Surrogate-model predictions

{"formula": "RbLaS₂(101̄4) (R3̄m) on CdTe(110) (F4̄3m)", "xc": "ML-predicted r2SCAN+rVV10", "work of separation [J m⁻²]": 0.4}